K6MgS4 [P6_3mc, #186] by ML-r²SCAN+rVV10 => m_h* 6 m0
K4Nd4Se7SO32 [P-1, #2] by ML-r2SCAN => shear modulus 20 GPa
Ca5Rh2(312) slab [C2/c, #15] by ML-r2SCAN => surface energy per unit area 0.7 J m⁻²
Fe4Co3(11-20) slab [R-3m, #166] by ML-r2SCAN => vacuum work function 4.9 eV
MgZrO3 [P21/c] by ML-r²SCANh => static k value 18
Ni3HgCd2 [I-4m2, #119] by ML-r²SCAN, quasi-harmonic to first order => α_V/3 at 300 K (r2SCAN) 17 ppm/K
La3Bi5O8I4Cl4 [Cmm2, #35] by ML-r²SCAN+rVV10 => m_h* 1.2 m0
GeFeTa4O12 [Cmmm, #65], 300 K by ML-r²SCAN+U => lattice thermal conductivity κ_l in the absence of isotopic disorder 5 W m⁻¹ K⁻¹